Nb2S9 [P-1, triclinic], phosphorus substitutional on sulfur (P_S); ML-DFT-HSE06 (remark: further charges may be stable); acceptor ionization energy (0/-1) 0.76 eV
ordered NaGa0.5Al0.5S2 [I-4, tetragonal], sulfur vacancy defect (Vac_S); ML-r2SCAN with HSE06 band edges (remark: further charges may be stable); acceptor ionization energy (0/-1) 3.62 eV
BiSb3Te6 [Cm, monoclinic], nitrogen substitutional on tellurium (N_Te); ML-r2SCAN+rVV10 with HSE06 band edges (remark: further charges may be stable); acceptor ionization energy (0/-1) 0.00 eV
SCl2O6 [C2/c, monoclinic], carbon substitutional on oxygen (C_O); ML-DFT-HSE06 (remark: further charges may be stable); acceptor ionization energy (0/-1) 3.22 eV
P2S7 [P21/c, monoclinic], nitrogen substitutional on sulfur (N_S); ML-r2SCAN+rVV10 with HSE06 band edges (remark: further charges may be stable); acceptor ionization energy (0/-1) 1.03 eV
Na2Sn(C2O4)2 [C2/c, monoclinic], sodium-on-carbon antisite (Na_C); ML-DFT-HSE06 (remark: further charges may be stable); acceptor ionization energy (0/-1) 1.64 eV
Ga2ScN3 [Imm2], Sc vacancy; ML-DFT-HSE06 (remark: further charges may be stable); acceptor ionization energy (0/-1) 1.66 eV
KSi4Ge4As3 [R3, rhombohedral], potassium-on-silicon antisite (K_Si); ML-r2SCAN with HSE06 band edges (remark: further charges may be stable); acceptor ionization energy (0/-1) 0.35 eV
SrRh2O4 [Pmmn], N on O's site; ML-r2SCAN with HSE06 band edges (remark: further charges may be stable); acceptor ionization energy (0/-1) 1.66 eV
BaCa2O3 [P2/m, monoclinic], lanthanum substitutional on barium (La_Ba); ML-DFT-HSE06 (remark: further charges may be stable); acceptor ionization energy (0/-1) 4.21 eV
Ca3(BS3)2 [R-3c, rhombohedral], chromium substitutional on calcium (Cr_Ca); ML-DD-RSH-CAM (remark: further charges may be stable); acceptor ionization energy (0/-1) 3.26 eV
W3MoSe8 [P-6m2], Se vacancy; ML-DFT-HSE06 (remark: further charges may be stable); acceptor ionization energy (0/-1) 0.97 eV